Estimates, from a fitted model

Columns: ML-estimated volume per atom [Å³/atom]; ML-estimated fusion temperature [K]; ML-estimated heat of formation [eV/atom]
Er-Al-Sn compound Er<sub>7</sub>Al<sub>2</sub>Sn<sub>2</sub> 26 1644 -0.60
C3Li9VO3N 9.8 1140 -1.20
Be<sub>2</sub>NiH<sub>20</sub>N<sub>2</sub>O<sub>6</sub>F<sub>8</sub> 8.5 517 -1.43
Rh-Au compound Rh<sub>4</sub>Au<sub>5</sub> 15.5 1466 0.10
YbGdO4 12.7 2225 -3.25
La-Cd-Rh compound LaCd<sub>4</sub>Rh<sub>2</sub> 21 1180 -0.40
BH10N2OCl5 12.6 407 -0.84
potassium lanthanum oxide (K<sub>3</sub>LaO<sub>3</sub>) 21 1337 -2.27
GdAs<sub>3</sub>Pd 20 1283 -0.81
rubidium mercury zinc bromide (Rb<sub>2</sub>HgZnBr<sub>6</sub>) 34 643 -1.36
ErNiTe<sub>2</sub>BrO<sub>6</sub> 16.4 1271 -1.76
MoSBr<sub>3</sub> 27 591 -0.67
HfZn<sub>2</sub>GeH<sub>2</sub>O<sub>6</sub> 12.2 1215 -2.00
cesium terbium silver sulfide (CsTb<sub>2</sub>AgS<sub>4</sub>) [Cmcm, #63] 25 1568 -1.84
Ca₃TbAlO₆ 13.0 2118 -3.49
barium calcium praseodymium sulfide (Ba<sub>2</sub>CaPr<sub>2</sub>S<sub>6</sub>) 27 1824 -2.39
H9O2C6ClF2 9.7 305 -0.53
RbC<sub>3</sub>O<sub>3</sub>Br<sub>9</sub>H<sub>4</sub> 22 357 -0.66
K2MgOs(ON)6 14.4 685 -0.82
Mn-Zr-In compound Mn<sub>2</sub>Zr<sub>2</sub>In 18.5 1594 -0.29
BiGa3B4Te12 28 932 -0.18
sodium yttrium cobalt oxide (Na<sub>3</sub>Y<sub>3</sub>Co<sub>4</sub>O<sub>12</sub>) 10.9 1797 -2.33
KGeGaO4 15.6 1411 -2.18
Ba<sub>5</sub>Cd<sub>2</sub>P<sub>5</sub>F 28 1492 -1.33
Cd3Bi3CS6I4 28 873 -0.42
Ba2ZrNb2O9 14.3 1934 -3.30
Pr(RhB)<sub>2</sub> 14.4 1918 -0.70
BaLi3CeH6N5 10.6 925 -0.76
MgH<sub>12</sub>SeS<sub>10</sub> 15.6 397 -0.31
Sr<sub>2</sub>YSbO<sub>6</sub> 14.0 2465 -3.03
VCu1.9Zn0.1HO5 11.1 1098 -1.51
BaRbSeF 29 1299 -2.68